According to ML-r2SCAN+rVV10, CuAlY2YbBr6 [P-3m1] has a ρ_calc of 4.55 g/cm3.
At the ML-DFT (r2SCAN) level, IrVFe4Si2 [P-4m2] shows a bare intraband plasma frequency ħω_p of 3.30 eV.